Zn$_5$SeS$_4$ in P3m1, at 300 kelvin | ML-r2SCAN meta-GGA | isotopically pure lattice thermal conductivity 19.6 W/m-K
glassy 67SiO$_2$–17.8CaO–10.5ZrO$_2$–4.7P$_2$O$_5$ (mol%) | ML-r²SCAN with HSE06's shift (remark: a learned potential made the glass; this method failed a lab check) | predicted optical band gap E$_g$ from the Tauc plot 6.08 eV
Sr2Ge5N8 in Pmn21, (100) surface, from the bulk band edges | ML-r2SCAN meta-GGA | valence band maximum below the vacuum level 5.48 eV
C$_2$H$_6$ClCuBr$_7$ in P1, Cl and Br on each other's sites, charge: 0 | ML-r²SCAN+rVV10 | energy required to interchange two atoms on nearby lattice sites 0.09 eV
FeIr2 in Cmcm, (001) surface | ML-r2SCAN meta-GGA | surface energy γ 2.40 J m⁻²
solid solution of lead in platinum at a temperature of 800 K | ML-r2SCAN meta-GGA | free energy of grain boundary segregation -0.55 eV
(001)-oriented PSBr$_2$Cl surface in P2$_1$/c | ML-r²SCAN+rVV10 | valence band maximum below the vacuum level 6.89 eV
(1$\bar{1}$1)-oriented Sr$_8$Ca$_{16}$Sb$_{12}$H$_2$O$_3$F$_4$ surface in P$\bar{1}$, from the bulk band edges | ML-HSE06 hybrid DFT | valence band maximum below the vacuum level 3.53 eV
glassy 49HfO$_2$–27ZrO$_2$–24TiO$_2$ (mol%) | ML-r2SCAN meta-GGA (remark: a learned potential made the glass) | static dielectric constant ε$_0$ 22.4
K$_2$Ba$_4$TeRh$_2$O$_{11}$ in I$\bar{4}$m2 | ML-r2SCAN meta-GGA | predicted energy band gap 1.00 eV
(10$\bar{1}$2)-oriented Co$_5$Pt surface in P$\bar{6}$2m | an ML model of the study of adsorption in HSE06+D4 (starting from r²SCAN+rVV10's structures) | ΔE$_{ads}$(CO) at the HSE06-D4 level -1.85 eV
glassy Sb$_{58}$Se$_{20}$Te$_{22}$ | ML-r²SCAN with HSE06's shift (remark: a learned potential made the glass; this method failed a lab check) | predicted optical band gap E$_g$ from the Tauc plot 0.46 eV
(11$\bar{2}$0)-oriented SrRh$_6$Ge$_4$ surface in P$\bar{6}$m2 | ML-r2SCAN meta-GGA | WF 4.11 eV
HgPt$_2$O$_6$ in Pnnm | ML-r2SCAN meta-GGA | ΔH$_f$ -0.43 eV per atom
PdTeI in P42/mmc | ML-HSE06 with spin-orbit coupling | predicted energy band gap 0.00 eV
In$_{0.3125}$Ga$_{0.6875}$As$_{0.1875}$Sb$_{0.8125}$/In$_{0.125}$Al$_{0.75}$Ga$_{0.125}$As$_{0.0625}$P$_{0.0625}$Sb$_{0.875}$ on GaSb(110) | ML-HSE06+SOC (remark: this method failed a lab check) | valence-band edge of In$_{0.3125}$Ga$_{0.6875}$As$_{0.1875}$Sb$_{0.8125}$ above that of In$_{0.125}$Al$_{0.75}$Ga$_{0.125}$As$_{0.0625}$P$_{0.0625}$Sb$_{0.875}$ 0.34 eV
LiZnAlTe3 in C2221, (011) surface | an ML model of the study of adsorption in HSE06+D4 (starting from r²SCAN+rVV10's structures) | O adsorption energy (HSE06+D4) 0.67 eV
ZrTe$_3$/6H-SiC(0001) | ML-r2SCAN meta-GGA | interfacial energy γ 1.47 J m⁻²
C12H12F4N2O2U in P-1 | ML-r²SCAN+rVV10 | ΔH$_f$ -0.72 eV per atom
(01$\bar{1}$1)-oriented Mg$_2$Sc$_2$Te$_5$ surface in P$\bar{3}$m1, from the bulk band edges | ML-HSE06 hybrid DFT | valence band maximum below the vacuum level 5.24 eV
KCe$_2$S$_6$ in Immm | ML-r²SCAN+rVV10 | ΔH$_f$ -1.65 eV per atom
glassy Si$_{31}$Sb$_{26}$As$_7$Te$_{36}$ | ML-r²SCAN+D3 (remark: a learned potential made the glass) | formation energy 0.06 eV per atom
(100)-oriented SrCu$_2$GeS$_4$ surface in Pmn2$_1$ | ML-r2SCAN meta-GGA | surface energy γ 0.41 J m⁻²
amorphous Ga0.8Nb0.2O1.7 on 4H-SiC | ML-r²SCAN with hybrid band edges (remark: a learned potential made the glass; this method failed a lab check) | ΔE$_c$ (Ga$_{0.8}$Nb$_{0.2}$O$_{1.7}$ relative to 4H-SiC) -0.25 eV